Surrogate-model predictions

Calculations on cubic CaSe(100) covered by tetragonal Ni2B(110) with ML-predicted r2SCAN+rVV10 (remark: this method failed a lab check: work of separation) yield a work of separation of 1.39 J/m². With ML-predicted r2SCAN+rVV10, we obtain for tetragonal Ni3P(110) covered by antifluorite Rh2P(110) a work of separation of 2.71 J/m². With ML-predicted r2SCAN+rVV10, we obtain for cubic KBr(100) covered by tetragonal Ti2N(110) (remark: this method failed a lab check: work of separation) a work of separation of 0.6 J/m². With ML-predicted r2SCAN+rVV10, we obtain for Fm-3m Co(100) on Pnma Co2Si(100) a work of separation of 4.46 J/m². Calculations on cubic SrO(100) covered by tetragonal Cr5B3(001) with ML-predicted r2SCAN+rVV10 (remark: this method failed a lab check: work of separation) yield a work of separation of 1.65 J/m². With ML-predicted r2SCAN+rVV10, we obtain for tetragonal TiGa3(112) covered by hexagonal Ti2GaC(0001) a work of separation of 3.87 J/m². Calculations on α-Tl(10-11) covered by orthorhombic AuSn4(001) with ML-predicted r2SCAN+rVV10 yield a work of separation of 0.92 J/m². With ML-predicted r2SCAN+rVV10, we obtain for pyrite-type PtAs2(100) covered by cubic YPt3(100) (remark: this method failed a lab check: work of separation) a work of separation of 2.98 J/m².